Rough figures, taken from calculations and perturbed at random.

Density functional theory with approximate HSE06 + spin-orbit coupling puts the band offset CBM(In₀.₅₆₂₅Ga₀.₄₃₇₅Sb) − CBM(AlSb) for AlSb/In0.5625Ga0.4375Sb on In0.0625Al0.9375Sb(001) at -0.8 eV.
The entry for RhIn on H-terminated diamond(111) (remark: this method failed its lab check) records the approximate r²SCAN with HSE06 band edges n-SBH as about 4.67 eV.
Entry for tungsten containing dissolved bismuth at 600 kelvin: approximate r2SCAN meta-GGA segregation energy at the most favourable site = about -3.02 eV.
Method: approximate r2SCAN meta-GGA; property: pair binding energy for N_O⁻ + Sn_Zn²⁺ -> (N_O-Sn_Zn)⁺ (isolated defects minus complex); structure: the complex formed by N on the O site and Sn on the Zn site in ZnO; value: 1.6 eV.
The approximate r²SCAN with HSE06 band edges prediction for the p-SBH of VIr3 on AlGaN2(0001) (remark: this method failed its lab check) is 1.6 eV.
In the case of a PbI₂/SiH van der Waals heterostructure (remark: this method failed a lab check: barrier for holes), the band offset VBM(SiH) − VBM(PbI₂) from approximate r²SCAN+rVV10 with HSE06 band edges is about 0.8 eV.
Modelling AlHf on top of a-SiO₂ (remark: a learned potential made the glass; doubtful) with approximate r²SCAN with HSE06 band edges, one finds that the p-SBH is 5.0 eV.
Result for the complex formed by In on the Ga site and S on the N site in GaN, approximate r2SCAN meta-GGA level, minimum energy found with respect to the nearest pair for charge +1 and defect–defect distance 4.54 Å: about -0.2 eV.
Within approximate HSE06 hybrid DFT, the pair binding energy for neutral pair from neutral constituents (isolated defects minus complex) for the complex formed by Li on the Ga site and a H interstitial defect in GaN comes to 4.38 eV.
The value we adopt for the approximate HSE06 hybrid DFT 2D migration barrier in the (0 0 1) plane of Agᵢ diffusion in BN (P6₃/mmc, hexagonal, neutral charge state, unpaired electrons: 1) is about 0.06 eV.
Based on approximate HSE06 hybrid DFT, the E(solute at interface) − E(solute in bulk GaAs) for Bi substituting for As at the Al₀.₅Ga₀.₅As/GaAs(001) heterointerface (1.56·10¹⁴ at./cm²) is estimated at -0.05 eV.
